Machine-learning estimates for known or invented materials (not first-principles results).

Pd2CrF6 in P42/mnm by ML-r²SCAN+U → electron DOS mass mde 3.7 m0
SrNi4B4 in P4_2/n by ML-r2SCAN → μ_0M_s 0.025 T
Li20PaNb3O20 in R-3m by ML-r2SCAN → predicted smallest valence-to-conduction band separation at the same k-point 3.87 eV
CaWO3 in P2_1/c, evaluated at temperature T = 300 K by ML-r²SCAN+U → heat-capacity-weighted anharmonic phonon linewidth as a percentage of frequency 1.78
ordered CaIn2.5Ga0.5 in I4/mmm by ML-r2SCAN → reflectivity (633 nm) 84.0 %
TlLuSe2 in R-3m by ML-r2SCAN → hole polaron binding energy 25.4 meV
lithium triniobate in Cmcm, nitrogen-for-oxygen substitution, under the most favorable growth conditions for the defect by ML-r²SCAN with HSE06 band edges (remark: further charges may be stable) → formation energy (charge 0, Fermi level at VBM) 3.23 eV
AlIrO3 in R-3 by ML-r²SCAN+rVV10 → hole effective mass in the ab plane 3.10 m0
Mg2Ge5N8 in P4_12_12 by ML-r2SCAN → mean polar LO phonon energy 83.4 meV
TlNpF6 in R-3 by ML-r²SCAN+rVV10 → electron effective mass in the ab plane 38 m0
TlInNpCl6 in P4_2nm by ML-r²SCAN+U+rVV10 → centroid of the phonon DOS 120 cm^-1
Li3Tl2I5 in C2/m by ML-r²SCAN+rVV10 → binding energy per atom relative to free atoms (SOC included) 2.46 eV per atom
YScPd6 in P4/mmm by ML-r2SCAN → σ_abs/V for a small spherical nanoparticle in water at λ = 400–700 nm 8.37 μm²/μm³
SrBe2Si2O7 in Pmn2_1 by ML-r²SCAN+SOC → r2SCAN band gap with spin-orbit coupling 6.53 eV
AuInCSe in R3m by ML-r²SCAN+rVV10 → vibrational free energy F_vib at T = 600 K -151 meV/atom
Sr2CoRu3Cr4 in P-4m2 by ML-r2SCAN → ρλ product along the least favorable axis 93 ×10⁻¹⁶ Ω m²